Estimated by a model fitted to DFT

{"compound": "orthorhombic Ag3Sn(001)/trigonal Ti2O(10-10) stack", "method": "estimated r²SCAN+rVV10", "work of interfacial separation [J/m2]": 3.47}
{"compound": "hexagonal YSi2(10-11)/hexagonal Co(10-10) stack", "method": "estimated r²SCAN+rVV10", "work of interfacial separation [J/m2]": 3.23}
{"compound": "Ir(111) bonded to W-terminated CuAl2-structured W2B(001)", "method": "estimated r²SCAN+rVV10", "remark": "this method has passed no lab check, and failed one on pairs that react", "work of separation (WoS) [J/m2]": 6.28}
{"compound": "B2 SmRh(111)/orthorhombic Ag2BaSnS4(100) stack", "method": "estimated r²SCAN+rVV10", "remark": "this method failed a lab check: work of separation", "work of interfacial separation [J/m2]": 2.33}
{"compound": "tetragonal FeNi(001)/orthorhombic Mo2C(101) stack", "method": "estimated r²SCAN+rVV10", "work of interfacial separation [J/m2]": 4.27}
{"compound": "Pm-3m TaIr3(110) on I41md NbAs(103)", "method": "estimated r²SCAN+rVV10", "work of interfacial separation [J/m2]": 3.77}
{"compound": "F-43m CdS(100) on R-3m LiCoO2(10-14)", "method": "estimated r²SCAN+rVV10", "work of interfacial separation [J/m2]": 0.85}
{"compound": "hexagonal AlB2(0001)/tetragonal AcOCl(001) stack", "method": "estimated r²SCAN+rVV10", "remark": "this method failed a lab check: work of separation", "work of interfacial separation [J/m2]": 0.35}